According to ML-r2SCAN+rVV10, fcc Al(111) on an orthorhombic BaSi₂O₅(100) substrate (remark: this method failed a lab check) has an interface separation energy of 0.3 J/m^2.
According to ML-r2SCAN+rVV10, glassy 52GeO₂·37BaO·11TiO₂ (remark: a learned potential made the glass) has a mass density of 4.7 g/cm3.
At the ML-r2SCAN+rVV10 level, the (121) surface of orthorhombic Sr₂Ag₃Zn₅ (space group Ibam, #72) shows an E_vac − E_F of 3.5 eV.
According to ML-HSE06, vanadium substituting for Rh in monoclinic Tm₂InRhO₆ (space group C2/m, #12) (remark: further charges may be stable; 4f levels left out) has a transition level ε(1−/0) measured from the VBM of 2.6 eV.
At the ML-r²SCAN level, a crystalline NbTiN₂ gate electrode on HfO₂, interfacial oxygen 2 nm⁻² (remark: a learned potential made the glass) shows an unrelaxed interfacial separation energy per unit area of 3.5 J/m^2.
According to ML-r2SCAN+rVV10, monoclinic TaRu₂Te₆ (space group C2/m, #12) has a plasma frequency of 1.8 eV.
According to ML-r²SCAN, cubic Nb₃Pd₂₀Si₆ (space group Fm3̄m, #225) has a predicted bandgap of 0.0 eV.
At the ML-r2SCAN+rVV10 level, cubic SrO(100) on a tetragonal KN₃(100) substrate (remark: this method failed a lab check) shows an interface separation energy of 0.4 J/m^2.
At the ML-r²SCAN level, orthorhombic Mn₃Ge (space group Pmmn, #59) shows a predicted bandgap of 0.0 eV.
According to an ML model of an optimally tuned hybrid with spin-orbit coupling, orthorhombic Cs₂TiO₃ (space group Cmcm, #63) has a predicted bandgap of 6.3 eV.
According to ML-r²SCAN, amorphous SiO₂/HfO₂ with a mixed-oxide dipole layer (50% Al, 50% Ho, 10.9×10¹⁴ cations/cm²) (remark: a learned potential made the glass; this method failed a lab check; the HfO2 is largely crystalline) has a ΔV_th of -0.15 V.
According to ML-r²SCAN, tetragonal HfNiPt₆ (space group P4/mmm, #123) has an elastic shear modulus of 93 GPa.